Estimates for ideal, clean interfaces

Pna21 BiInO3(100) on P21/c As2S3(010) / ML-estimated r2SCAN+rVV10 / work of separation 0.59 J/m2
B2 ErMg(111)/cubic germanium(111) junction / ML-estimated r2SCAN+rVV10 (remark: this method failed a lab check: work of separation) / work of separation 2.65 J/m2
orthorhombic Hf3AlN(021)/cubic HfRu(110) junction / ML-estimated r2SCAN+rVV10 / work of separation 4.18 J/m2
cubic LaNi2(110)/orthorhombic divanadium carbide (110) junction / ML-estimated r2SCAN+rVV10 / work of separation 3.81 J/m2